Machine-learning estimates, not calculations

Within estimated r2SCAN+rVV10, a hexagonal TaB2(10-12)/cubic TiRu(110) stack is found to have an interface separation energy of 4.5 J/m².
Within estimated r2SCAN+rVV10, a L12 NbRh3(111)/rhombohedral CuRhO2(10-14) stack (remark: this method failed a lab check: work of separation) is found to have an interface separation energy of 3.1 J/m².
a face-centered cubic Au(111)/tetragonal HfH2(112) stack was studied in estimated r2SCAN+rVV10, where its interface separation energy equals 2.7 J/m².
Within estimated r2SCAN+rVV10, a delafossite PtCoO2(0001)/hexagonal perovskite Ba5Nb4O15(0001) stack (remark: this method failed a lab check: work of separation) is found to have an interface separation energy of 1.9 J/m².
a tetragonal Hf3Te2(001)/rhombohedral PdCoO2(0001) stack was studied in estimated r2SCAN+rVV10, where its interface separation energy equals 2.2 J/m².
a trigonal SnSe2(0001)/rhombohedral GaBO3(10-11) stack was studied in estimated r2SCAN+rVV10, where its interface separation energy equals 0.3 J/m².
a D019 Ti3Al(0001)/hexagonal AgCoO2(0001) stack was studied in estimated r2SCAN+rVV10 (remark: this method failed a lab check: work of separation), where its interface separation energy equals 2.8 J/m².
Within estimated r2SCAN+rVV10, a CoAl(110) coating on zinc blende-type SiC(110) (remark: this method failed its lab check) is found to have a work of interfacial separation per unit area of 3 J/m².